* MgMo3S4 (P-1), Mo vacancy (VMo), growth conditions giving the lowest defect formation energy: ML-r²SCAN+rVV10 with HSE06 band edges (remark: further charges may be stable) formation energy with Fermi level in mid gap 2.25 eV
* CoCr3Te6 (P-31m), (20-21) surface: ML-r2SCAN adsorption energy of OOH by r2SCAN 3.43 eV
* stannite-type CuZn2GaS4, Mg on the Ga site (MgGa): ML-HSE06 (remark: further charges may be stable) transition level above valence band (0/-1) 0.20 eV
* RbLiCd3S4 (P1): ML-r2SCAN bulk modulus 33.7 GPa
* glassy Ge0.38Si0.09Te0.38Se0.15: ML-r²SCAN+D3 (remark: a learned potential made the glass) formation energy -0.01 eV/atom
* Ge2Pt3Cu4 (C2/m): ML-r2SCAN plasma frequency 5.51 eV
* Tl3Zn2F7 (I4/mmm): ML-r2SCAN mean electron effective mass 0.58 electron masses
* K0.5Ag0.5Ta0.5Nb0.5O3/NaSbO3 on KNbO3(001): an ML model of a dielectric-dependent hybrid + SOC (remark: this method failed a lab check) electron barrier from the first layer into the second -1.07 eV
* MgCO3 (R-3c), (11-20) surface: ML-r²SCAN+rVV10 ionization potential 7.17 eV
* glassy Bi0.66Ta0.34O1.84: ML-r²SCAN+rVV10 (remark: a learned potential made the glass) formation energy -2.07 eV/atom
* Y8ScZn3Si4 (P6_3mc): ML-r2SCAN formation energy -0.60 eV per atom
* Fr3Cu3As2 (R-3m): ML-r²SCAN+rVV10 (remark: without LO-TO splitting) highest zone-center phonon frequency 289 cm⁻¹
* In3Cu3I15Kr2F4 (C2/c), (010) surface: ML-r2SCAN ionization potential 6.53 eV
* Ba2NpZrO6 (P3), at 300 K: ML-r2SCAN isotopically pure lattice thermal conductivity 2.76 W/(m K)
* glassy zirconium barium oxynitride (Ba/(Zr+Ba) = 0.3, N/(N+O) = 0.4): ML-r²SCAN+rVV10 (remark: a learned potential made the glass) formation energy -2.70 eV/atom
* a-Ge0.8Zr0.2O2 on top of monolayer WSe2: ML-r²SCAN with hybrid band edges (remark: a learned potential made the glass; this method failed a lab check) electron barrier 0.20 eV
* Sr3B2S6 (C2/c), Sc at an interstitial site (Sc_i), growth conditions giving the lowest defect formation energy: ML-r²SCAN with HSE06 band edges (remark: further charges may be stable) formation energy with Fermi level in mid gap 3.13 eV
* Sr3Ga3SbSi2O14 (P321): ML-HSE06 electronic permittivity 3.01
* Sr7Ca4W2Re2O24 (R3): ML-r2SCAN estimated band gap 2.53 eV
* Hf3Ti6Ni12Sb8As4 (I-42m): ML-r2SCAN static dielectric constant 23.2
* SrZrO3/Ca0.5Pb0.5Sn0.25Ti0.75O3 interface on LSAT(001): an ML model of a dielectric-dependent hybrid + SOC (remark: this method failed a lab check) hole barrier from the first layer into the second -1.72 eV
* bilayer of Pt2TlSe3: ML-r²SCAN+rVV10 (remark: this method failed a lab check) work of separation 0.478 J/m²
* bilayer of FeGa2S4: ML-r²SCAN+rVV10 (remark: this method failed a lab check) work of separation 0.263 J/m²
* AuSb2S2 (P2_1/m): ML-r²SCAN+rVV10 bulk modulus 27.0 GPa